Estimated by a model fitted to DFT

Task: estimate the estimated HSE06 result for O at an interstitial site next to one La atom in place of a host Hf atom in monoclinic HfO2 (remark: shallow levels aren't counted).
Answer: ε(+1/0) above the valence band maximum 1.22 eV